Surrogate-model predictions for real and hypothetical materials (not first-principles results):

ML-r2SCAN+rVV10 run on melt-quenched amorphous Ti31.1B4.6Y2.7O38.2N23.4 (remark: a learned potential made the glass) finished: ΔE_f = -2.52 eV per atom
ML-HSE06 + spin-orbit coupling run on InxGa1−xP (x = 0.125)/GaP heterojunction grown on GaP(001) (remark: this method failed a lab check) finished: valence band discontinuity ΔE_v (positive if higher in the first layer) = 0.07 eV
ML-r2SCAN with HSE06 band edges run on RhGa–ZnO (10-10) interface (remark: this method failed a lab check) finished: n-type SBH = 0.01 eV
an ML model of a dielectric-dependent hybrid + spin-orbit coupling run on La0.5Bi0.5ScO3/LaScO3 on BaHf0.75Ti0.25O3(001) (remark: this method failed a lab check) finished: valence band discontinuity ΔE_v (positive if higher in the first layer) = 0.66 eV